Rough figures, taken from calculations and perturbed at random

4H-carborundum [P63mc, No. 186], pair made of F at an interstitial site and P replacing Si | approximate HSE | binding energy E_b for P_{Si}^{•} + F_{i}^{•} ⇌ (P_{Si}–F_{i})^{••} (energy released on pairing) -0.34 eV
w-aluminium nitride, pair made of H at an interstitial site and H at an interstitial site | approximate HSE | binding energy E_b for Fermi level in the middle of the gap (energy released on pairing) 0.89 eV
beta-Ga2O3 [C2/m], Ge on Ga's site next to In on Ga's site | approximate HSE | binding energy E_b for Ge_{Ga}^{•} + In_{Ga}^{×} ⇌ (Ge_{Ga}–In_{Ga})^{•} (energy released on pairing) -0.24 eV
monoclinic hafnium(IV) oxide [P21/c, No. 14], pair made of Mg replacing Hf and La replacing Hf | approximate HSE (remark: the host may rearrange around La_Hf–Mg_Hf(0)) | binding energy E_b for La_{Hf}^{×} + Mg_{Hf}^{×} ⇌ (La_{Hf}–Mg_{Hf})^{×} (energy released on pairing) 0.88 eV
wurtzite GaN [P63mc], P on N's site next to S on N's site | approximate HSE | binding energy E_b for neutral defects (energy released on pairing) -0.34 eV
wurtzite zinc monoxide [P63mc, No. 186], pair made of Si replacing Zn and Mg replacing Zn | approximate HSE | binding energy E_b for Fermi level at the valence band maximum (energy released on pairing) -0.11 eV
monoclinic zirconium(IV) oxide, pair made of a Zr vacancy and F replacing O | approximate HSE (remark: the host may rearrange around F_O–v_Zr(0); F_O–v_Zr can rearrange into a lower defect; the host may rearrange around v_Zr(0); v_Zr can rearrange into a lower defect) | binding energy E_b for neutral defects (energy released on pairing) 4.04 eV
HfZrO4 (hafnium zirconate) [Pc, No. 7], pair made of H at an interstitial site and a Hf vacancy, an ordered alloy | approximate HSE (remark: v_Hf can rearrange into a lower defect) | binding energy E_b for V_{Hf}′′ + H_{i}^{•} ⇌ (V_{Hf}–H_{i})′ (energy released on pairing) 1.73 eV